# Approximate values from a learned model for possibly hypothetical materials (not first-principles results)

With ML-r²SCAN+rVV10 with HSE06 band edges, we obtain for Cmcm ZrGe2(010) on C2/m Sb2AsS2(20-1) (remark: this method failed a lab check) a Schottky barrier height for electrons of 0.25 eV.
With ML-r2SCAN meta-GGA, we obtain for Va(Ru)^{0} in SrMg2RuH8 (P-3m1) (Ru-rich) a formation energy E_f of 3.60 eV.
With ML-r²SCAN+rVV10 on a learned potential's paths, we obtain for K vacancy hopping in KGaS2 (C2/c) (ion charge: 1, path: the easiest) a diffusion barrier of 0.52 eV.
With ML-r²SCAN+rVV10 with HSE06 band edges, we obtain for the cadmium(0001)–rutile-structured germanium dioxide (110) interface a Schottky barrier height for electrons of 0.22 eV.
With ML-r2SCAN meta-GGA, we obtain for the (11-20) surface plane of Mg3In3Ni2Pd2 (R-3) a work function of 4.03 eV.
Calculations on the (0001) surface plane of Nb2Cr2PtW3 (R3) with ML-RPBE yield an adsorption energy of atomic nitrogen at the GGA-RPBE level of -1.66 eV.
With ML-r²SCAN with HSE06 band edges, we obtain for Ti2Cu3 on a β-Ga2O3(-201) substrate (remark: this method failed a lab check) a Schottky barrier height for electrons of -0.20 eV.
With ML-r²SCAN with HSE06's shift, we obtain for a-As27Sb20Te44Se9 (remark: a learned potential made the glass; this method failed a lab check) a predicted Tauc optical gap of 0.71 eV.
Calculations on Im-3m Ta(110) on Fm-3m LiCl(100) with ML-r²SCAN+rVV10 (remark: this method failed a lab check) yield a work of separation (WoS) of 0.47 J m-2.
Calculations on Se(Hf) in Ag2HfSe3 (P21/c) (Δμ at the growth limit of lowest defect ΔH_f) with ML-r²SCAN with HSE06 band edges (remark: further charges may be stable) yield a formation energy (E_F = E_g/2) of 1.32 eV.
Calculations on HfBiSb (P4/nmm) with ML-r²SCAN+rVV10 yield a predicted bandgap of 0.00 eV.
With ML-r²SCAN with HSE06 band edges, we obtain for europium disilicide on a silicon(111) substrate (remark: this method failed a lab check) a Schottky barrier height for electrons of 0.54 eV.